Machine-learning estimates, not calculations

Q: What does ML-predicted HSE06 give for Nb on Hf's site next to Se on O's site in monoclinic HfO2 in P21/c (remark: shallow levels aren't counted)?
A: The position of the +1/0 level above the VBM is 3.68 eV.